Surrogate-model predictions

zinc-blende CdTe, Sc_Cd with a neighbouring V_Cd with charge -1 | ML-predicted r2SCAN | migration energy 1.19 eV